Machine-learning estimates, not calculations

{"formula": "cubic CsBr(110)/tetragonal Ba2SnO4(001)", "xc": "ML-r²SCAN+rVV10", "work of separation (WoS) [J/m^2]": 0.44}
{"formula": "CaF2(111) covered by Ba(110)", "xc": "ML-r²SCAN+rVV10", "remark": "this method failed a lab check: a work of adhesion's change between two substrates", "interfacial cleavage energy [J/m^2]": 0.41}
{"formula": "hexagonal LaGa2(0001)/cubic TaC(100)", "xc": "ML-r²SCAN+rVV10", "work of separation (WoS) [J/m^2]": 1.93}
{"formula": "cubic LiTl(111)/tetragonal HfO2(001)", "xc": "ML-r²SCAN+rVV10", "remark": "this method failed a lab check: work of separation", "work of separation (WoS) [J/m^2]": 1.04}
{"formula": "trigonal SrMg2Sb2(0001)/orthorhombic FeP2(101)", "xc": "ML-r²SCAN+rVV10", "work of separation (WoS) [J/m^2]": 1.26}
{"formula": "cubic Ni(111)/GaSe(0001) [P-6m2]", "xc": "ML-r²SCAN+rVV10", "remark": "this method failed a lab check: work of separation", "work of separation (WoS) [J/m^2]": 0.93}
{"formula": "Cmc21 Si2N2O(100) on Pnma LaYO3(001)", "xc": "ML-r²SCAN+rVV10", "work of separation (WoS) [J/m^2]": 3.25}
{"formula": "hexagonal Zn(10-10)/cubic ZnS(110)", "xc": "ML-r²SCAN+rVV10", "remark": "this method failed a lab check: work of separation", "work of separation (WoS) [J/m^2]": 0.48}
{"formula": "orthorhombic NiSb2(010)/cubic LaRh2(110)", "xc": "ML-r²SCAN+rVV10", "work of separation (WoS) [J/m^2]": 2.62}
{"formula": "hexagonal MoC(10-11)/hexagonal HfB2(10-11)", "xc": "ML-r²SCAN+rVV10", "work of separation (WoS) [J/m^2]": 3.68}
{"formula": "monoclinic TaSb2(001)/monoclinic ZnV2O6(10-1)", "xc": "ML-r²SCAN+rVV10", "remark": "this method failed a lab check: work of separation", "work of separation (WoS) [J/m^2]": 2.08}
{"formula": "hexagonal Ti2GaN(0001)/trigonal AlAsO4(0001)", "xc": "ML-r²SCAN+rVV10", "remark": "this method failed a lab check: work of separation", "work of separation (WoS) [J/m^2]": 4.77}
{"formula": "orthorhombic Nb2C(100)/orthorhombic CoB(001)", "xc": "ML-r²SCAN+rVV10", "work of separation (WoS) [J/m^2]": 5.48}
{"formula": "tetragonal Ta4N5(001)/monoclinic Nb2Se3(10-1)", "xc": "ML-r²SCAN+rVV10", "work of separation (WoS) [J/m^2]": 1.14}
{"formula": "I-42d CuInS2(110) on P21/m HfSe3(001)", "xc": "ML-r²SCAN+rVV10", "work of separation (WoS) [J/m^2]": 0.42}
{"formula": "orthorhombic SrCaSi(100)/trigonal Ba5Ta4O15(0001)", "xc": "ML-r²SCAN+rVV10", "work of separation (WoS) [J/m^2]": 1.13}
{"formula": "hexagonal Zr5Si3(10-10)/cubic CoAl(110)", "xc": "ML-r²SCAN+rVV10", "work of separation (WoS) [J/m^2]": 4.03}
{"formula": "TaN(10-11) [P-6m2]/cubic TlCl(100)", "xc": "ML-r²SCAN+rVV10", "remark": "this method failed a lab check: work of separation", "work of separation (WoS) [J/m^2]": 1.27}
{"formula": "cubic NdSe(100)/rhombohedral CuInO2(11-20)", "xc": "ML-r²SCAN+rVV10", "remark": "this method failed a lab check: work of separation", "work of separation (WoS) [J/m^2]": 1.96}
{"formula": "cubic Au(100)/cubic TmIn3(100)", "xc": "ML-r²SCAN+rVV10", "work of separation (WoS) [J/m^2]": 2.58}
{"formula": "Fm-3m HoAs(100) on C2/m Ni3Sn4(001)", "xc": "ML-r²SCAN+rVV10", "work of separation (WoS) [J/m^2]": 1.29}
{"formula": "cubic Nb3Sn(100)/orthorhombic BaI2(100)", "xc": "ML-r²SCAN+rVV10", "remark": "this method failed a lab check: work of separation", "work of separation (WoS) [J/m^2]": 0.93}
{"formula": "cubic CoAl(110)/trigonal ZrSe2(0001)", "xc": "ML-r²SCAN+rVV10", "remark": "this method failed a lab check: work of separation", "work of separation (WoS) [J/m^2]": 0.89}
{"formula": "cubic NdTe(100)/hexagonal MgB2(10-11)", "xc": "ML-r²SCAN+rVV10", "work of separation (WoS) [J/m^2]": 1.44}